Approximate values from a learned model for known or invented materials

We ran ML-DFT (r2SCAN) on Pd3C2 (P-1, No. 2) and found that its predicted band gap is 0.00 eV.

When indium substituting for cadmium in Ag2CdSiTeSe3 (Cm, No. 8) is calculated with ML-hybrid DFT (HSE06) (remark: further charges may be stable), the transition level above valence band (+1/0) is 1.13 eV.

We ran ML-r2SCAN+U and PBEsol+U on RbGeON (Pca21, No. 29) and found that its electronic permittivity is 3.53.

We ran ML-hybrid DFT (HSE06) on PbVOF5 (Pbcm, No. 57) and found that its electronic permittivity is 3.00.

We ran ML-hybrid DFT (HSE06) on NaK3I4 (Cmmm) and found that its predicted band gap is 4.91 eV.

When MoPd4Pt3 (Pmmn) is calculated with ML-DFT (r2SCAN), the shear modulus is 79 GPa.

When BaWO4 (barium tungstate) (P4/nbm, No. 125) is calculated with ML-DFT (r2SCAN), the electronic permittivity is 3.37.

We ran ML-r2SCAN with HSE06 band edges on an oxygen monovacancy in CaSn(NO4)2 (C2/m, No. 12) (remark: further charges may be stable) and found that its transition level above valence band (+1/0) is 1.49 eV.

When monolayer h-BN supported on tantalum(100) is calculated with ML-r2SCAN+rVV10 with HSE06 band edges (remark: this method failed a lab check), the electron barrier is 1.68 eV.

When TiNi2Ga on Si(001) is calculated with ML-r2SCAN with HSE06 band edges (remark: this method failed a lab check), the electron barrier is 0.38 eV.

When PaHf7S12 (C2/m, No. 12) is calculated with ML-DFT (r2SCAN), the shear modulus is 48.4 GPa.

When amorphous As25Si2S52Te21 is calculated with ML-r2SCAN+D3 (remark: a learned potential made the glass), the predicted gap without tail states is 1.53 eV.

When Zn3Cr2F12 (P-421m, No. 113) is calculated with ML-DFT (r2SCAN), the formation energy is -2.79 eV/atom.

When PtV2O6 (P42/mnm, No. 136) is calculated with ML-r2SCAN+U, the bulk modulus is 260 GPa.

We ran ML-r2SCAN+rVV10 with HSE06 band edges on barium titanate (010) (Amm2) covered by ZrCoBi(110) (F-43m) and found that its valence offset (film less substrate) is 3.11 eV.

When nitrogen diffusion via vacancies in Ge3RhN (Pm-3m, No. 221) (path: the easiest) is calculated with ML-r2SCAN on a learned potential's paths, the migration barrier is 2.00 eV.

We ran ML-r2SCAN+rVV10 with HSE06 band edges on monolayer tin monosulfide supported on CuZn(110) (remark: this method failed a lab check) and found that its electron barrier is 0.97 eV.

When FeAu3F12 (R-3c, No. 167) is calculated with ML-DFT (r2SCAN), the shear modulus is 15.5 GPa.

When magnesium stannide (111) (Fm-3m) covered by CaMg2Bi2(0001) (P-3m1) is calculated with ML-r2SCAN+rVV10 with HSE06 band edges, the valence offset (film less substrate) is 0.03 eV.

We ran ML-r2SCAN+rVV10 on La4Ce5Al3SbN4 (R-3m) and found that its shear modulus is 42.2 GPa.

We ran an ML model of a dielectric-dependent hybrid with spin–orbit coupling on LaScO3/PbTiO3 on SrTiO3(001) (remark: this method failed a lab check) and found that its electron barrier from the first layer into the second is -2.82 eV.

When VSbTe (C2/m) is calculated with ML-r2SCAN+rVV10, the plasma frequency is 1.89 eV.

When a-Ge–Te (42 at.% Ge and 58 at.% Te) is calculated with ML-r2SCAN+D3 (remark: a learned potential made the glass), the predicted gap without tail states is 0.91 eV.

When Nb2MoCu (P4/mmm, No. 123) is calculated with ML-DFT (PBEsol), the shear modulus is 60 GPa.

We ran ML-r2SCAN+rVV10 with HSE06 band edges on vanadium substituting for yttrium in Y12Si5S28 (P1, No. 1) (remark: further charges may be stable) and found that its transition level above valence band (+1/0) is 0.60 eV.

When a-TaHfOx (Ta:Hf = 69:31) is calculated with ML-DFT (r2SCAN) (remark: a learned potential made the glass), the static dielectric constant is 18.3.

When a-Mg-Si-O-N (cation ratio Mg:Si = 73:27, N/(N+O) = 0.26) is calculated with an ML model of a learned potential, the density is 2.87 g/cm³.

When crystalline Mo3NbN4 on top of zirconia, with 2 O/nm² at the interface is calculated with ML-DFT (r2SCAN) (remark: a learned potential made the glass), the unrelaxed work of separation is 3.57 J/m².

We ran ML-DFT (r2SCAN) on MgFeCoO3 (P-1) and found that its formation energy is -1.83 eV/atom.

When Mg3CdO4 (P-43m) is calculated with ML-DFT (r2SCAN) (remark: without LO-TO splitting), the highest zone-center phonon is 558 cm-1.

When BiAlO3 (Pna21, No. 33) is calculated with ML-DFT (r2SCAN), the electronic permittivity is 5.01.

We ran ML-hybrid DFT (HSE06) on Sr3Ga2MoO9 (P-3m1, No. 164) and found that its predicted band gap is 3.05 eV.